{"formula": "Mg4ZrSb2Se4", "sg": "P21/c", "xc": "ML-r²SCAN", "remark": "without LO-TO splitting", "highest Γ-point phonon frequency [cm-1]": 298}
{"formula": "Mo5Ge4", "sg": "Pnma", "xc": "ML-r²SCAN", "remark": "without LO-TO splitting", "highest Γ-point phonon frequency [cm-1]": 313}
{"formula": "RuP2", "sg": "Pnnm", "xc": "ML-r²SCAN+rVV10", "remark": "without LO-TO splitting", "highest Γ-point phonon frequency [cm-1]": 512}
{"formula": "Fr2Rb2Na9Y3S11", "sg": "P21212", "xc": "ML-r²SCAN", "remark": "without LO-TO splitting", "highest Γ-point phonon frequency [cm-1]": 330}
{"formula": "CuMg2(PO4)2", "sg": "P-1", "xc": "ML-r²SCAN", "remark": "without LO-TO splitting", "highest Γ-point phonon frequency [cm-1]": 1130}
{"formula": "Tc2GaFeGeSi", "sg": "P4mm", "xc": "ML-HSEsol", "remark": "without LO-TO splitting", "highest Γ-point phonon frequency [cm-1]": 370}
{"formula": "LaAl3Te6", "sg": "Cc", "xc": "ML-r²SCAN+rVV10", "remark": "without LO-TO splitting", "highest Γ-point phonon frequency [cm-1]": 365}
{"formula": "K2InMoF6", "sg": "Pmmn", "xc": "ML-r²SCAN+U", "remark": "without LO-TO splitting", "highest Γ-point phonon frequency [cm-1]": 520}